Approximate values: calculated results with some random noise added.

Within approximate DFT-r2SCAN, the shift of the band offsets (Si0.5Ge0.5 less Si) for C in place of Ge or Si at the interface of Si0.5Ge0.5 on Si(110) (1.19×10¹⁴ per cm²) (remark: the alloy is an ordered stand-in) comes to 0.03 eV.
Entry for the Al_Ga-Sn_Ga associate in indium gallium zinc oxide (P2/m, chemically ordered alloy): approximate PBE0 binding energy (positive if they attract) (Al_Ga(0) + Sn_Ga(+1) → Al_Ga–Sn_Ga(+1)) = about -0.32 eV.
Estimated shift of the band offsets (Ge less Si) for tin substituted for germanium or silicon at the interface of Ge grown on Si(001) (2D concentration of 1.69×10¹⁴ atoms per cm²) (approximate DFT-HSE06): about -0.02 eV.
Method: approximate r²SCAN+rVV10 with HSE06 band edges; property: valence offset (film less substrate); structure: a hexagonal Na3Sb(10-10)/orthorhombic SrCaSi(001) heterostructure; value: -0.59 eV.
Checked the approximate r²SCAN+rVV10 with HSE06 band edges hole barrier from the lower sheet into the upper for a MoS2/SbI3 van der Waals heterostructure (remark: this method failed a lab check: barrier for holes) and got about -0.6 eV.
In approximate r²SCAN+rVV10 with HSE06 band edges, the electron barrier associated with InSe(0001) [P-6m2] with a tetragonal YB4(100) overlayer (remark: this method failed a lab check: a barrier's change between two metals on one substrate) is about 0.26 eV.
